{"formula": "RhCr3(PO4)4", "sg": "No. 6", "xc": "ML-r2SCAN+U", "log moment slope with log volume": 0.13}
{"formula": "Mn3Nb2Pd2", "sg": "R3m", "xc": "ML-r²SCAN", "absorption of a small sphere in water (700 to 1350 nm) [μm²/μm³]": 3.89}